A fitted model's guesses for possibly hypothetical materials (not calculations):

We ran ML-r²SCAN with HSE06's shift on amorphous Si72Ba20Mg8 oxide (remark: a learned potential made the glass; this method failed a lab check) and found that its predicted Tauc gap is 6.38 eV.
We ran ML-r²SCAN with HSE06's shift on glassy Te₄₃Sb₁₉Se₃₈ (remark: a learned potential made the glass; this method failed a lab check) and found that its predicted Tauc gap is 0.74 eV.
We ran ML-r²SCAN with HSE06's shift on glassy 72.6CaO-22.9Nb₂O₅-4.5Al₂O₃ (mol%) (remark: a learned potential made the glass; this method failed a lab check) and found that its predicted Tauc gap is 4.78 eV.
When amorphous Mo74Si26 oxide is calculated with ML-r²SCAN with HSE06's shift (remark: a learned potential made the glass; this method failed a lab check), the predicted Tauc gap is 4.03 eV.
When melt-quenched amorphous Si₂₅Al₇₅ is calculated with ML-r²SCAN with HSE06's shift (remark: a learned potential made the glass; this method failed a lab check), the predicted Tauc gap is 2.02 eV.
We ran ML-r²SCAN with HSE06's shift on glassy 46.5PbO-37.2SiO₂-10.5B₂O₃-5.8P₂O₅ (mol%) (remark: a learned potential made the glass; this method failed a lab check) and found that its predicted Tauc gap is 4.29 eV.
When glassy In₂₃Se₇₇ is calculated with ML-r²SCAN with HSE06's shift (remark: a learned potential made the glass; this method failed a lab check), the predicted Tauc gap is 1.28 eV.
When amorphous La96Ca4 oxynitride with 45% N is calculated with ML-r²SCAN with HSE06's shift (remark: a learned potential made the glass; this method failed a lab check), the predicted Tauc gap is 2.65 eV.
We ran ML-r²SCAN with HSE06's shift on glassy 39.9Al₂O₃-33.6ZnO-26.6GeO₂ (mol%) (remark: a learned potential made the glass; this method failed a lab check) and found that its predicted Tauc gap is 4.19 eV.
We ran ML-r²SCAN with HSE06's shift on glassy 48.1Ta₂O₅-51.9SiO₂ (mol%) (remark: a learned potential made the glass; this method failed a lab check) and found that its predicted Tauc gap is 4.93 eV.
When glassy 28.6La₂O₃-25.2B₂O₃-31.9HfO₂-14.3In₂O₃ (mol%) is calculated with ML-r²SCAN with HSE06's shift (remark: a learned potential made the glass; this method failed a lab check), the predicted Tauc gap is 5.00 eV.
We ran ML-r²SCAN with HSE06's shift on amorphous Ge46Ga20Te14Se20 (remark: a learned potential made the glass; this method failed a lab check) and found that its predicted Tauc gap is 0.68 eV.
When amorphous Hf46W39Cu15 oxide is calculated with ML-r²SCAN with HSE06's shift (remark: a learned potential made the glass; this method failed a lab check), the predicted Tauc gap is 4.03 eV.
We ran ML-r²SCAN with HSE06's shift on amorphous Si54Se46 (remark: a learned potential made the glass; this method failed a lab check) and found that its predicted Tauc gap is 1.89 eV.
We ran ML-r²SCAN with HSE06's shift on glassy 69.3SiO₂-30.7B₂O₃ (mol%) (remark: a learned potential made the glass; this method failed a lab check) and found that its predicted Tauc gap is 8.22 eV.
When glassy 76.4Al₂O₃-18.2HfO₂-5.5Ta₂O₅ (mol%) is calculated with ML-r²SCAN with HSE06's shift (remark: a learned potential made the glass; this method failed a lab check), the predicted Tauc gap is 5.45 eV.
We ran ML-r²SCAN with HSE06's shift on glassy Ti₄₀S₁₇Te₄₃ (remark: a learned potential made the glass; this method failed a lab check) and found that its predicted Tauc gap is 1.50 eV.
When glassy Si₀.₉₁Bi₀.₀₉O₀.₇₆₃N₀.₇₉₄ is calculated with ML-r²SCAN with HSE06's shift (remark: a learned potential made the glass; this method failed a lab check), the predicted Tauc gap is 4.07 eV.
When amorphous Hf77Mg13Si10 oxide is calculated with ML-r²SCAN with HSE06's shift (remark: a learned potential made the glass; this method failed a lab check), the predicted Tauc gap is 5.63 eV.
We ran ML-r²SCAN with HSE06's shift on glassy 68.8HfO₂-25Al₂O₃-6.2ZrO₂ (mol%) (remark: a learned potential made the glass; this method failed a lab check) and found that its predicted Tauc gap is 5.60 eV.
When glassy 72.6SiO₂-19.7B₂O₃-7.6P₂O₅ (mol%) is calculated with ML-r²SCAN with HSE06's shift (remark: a learned potential made the glass; this method failed a lab check), the predicted Tauc gap is 8.03 eV.
When glassy 91B₂O₃-9Ga₂O₃ (mol%) is calculated with ML-r²SCAN with HSE06's shift (remark: a learned potential made the glass; this method failed a lab check), the predicted Tauc gap is 7.07 eV.
We ran ML-r²SCAN with HSE06's shift on glassy Zr₀.₈₈Al₀.₁₂O₀.₈₁₄N₀.₇₅₁ (remark: a learned potential made the glass; this method failed a lab check) and found that its predicted Tauc gap is 3.09 eV.
When melt-quenched amorphous Zn₂₈Ga₇₂ is calculated with ML-r²SCAN with HSE06's shift (remark: a learned potential made the glass; this method failed a lab check), the predicted Tauc gap is 1.40 eV.
When glassy Si₄₃Mg₂₄S₁₅Se₁₈ is calculated with ML-r²SCAN with HSE06's shift (remark: a learned potential made the glass; this method failed a lab check), the predicted Tauc gap is 2.19 eV.
When glassy 64.5Nb₂O₅-14Al₂O₃-8.4Ga₂O₃-13.1ZrO₂ (mol%) is calculated with ML-r²SCAN with HSE06's shift (remark: a learned potential made the glass; this method failed a lab check), the predicted Tauc gap is 4.26 eV.
We ran ML-r²SCAN with HSE06's shift on glassy Si₀.₆₇Al₀.₁₆La₀.₁₇O₀.₉₁₇N₀.₆₁₂ (remark: a learned potential made the glass; this method failed a lab check) and found that its predicted Tauc gap is 4.95 eV.
When amorphous Hf55Te35Bi10 oxide is calculated with ML-r²SCAN with HSE06's shift (remark: a learned potential made the glass; this method failed a lab check), the predicted Tauc gap is 3.91 eV.
When glassy Hf₀.₅₆Nb₀.₄₄O₀.₈₈₈N₀.₈₈₈ is calculated with ML-r²SCAN with HSE06's shift (remark: a learned potential made the glass; this method failed a lab check), the predicted Tauc gap is 2.95 eV.
When amorphous La74Sc26 oxide is calculated with ML-r²SCAN with HSE06's shift (remark: a learned potential made the glass; this method failed a lab check), the predicted Tauc gap is 5.03 eV.
We ran ML-r²SCAN with HSE06's shift on glassy 61Al₂O₃-39Ta₂O₅ (mol%) (remark: a learned potential made the glass; this method failed a lab check) and found that its predicted Tauc gap is 4.94 eV.
When glassy Sn₂₉Si₃₃Se₃₈ is calculated with ML-r²SCAN with HSE06's shift (remark: a learned potential made the glass; this method failed a lab check), the predicted Tauc gap is 0.82 eV.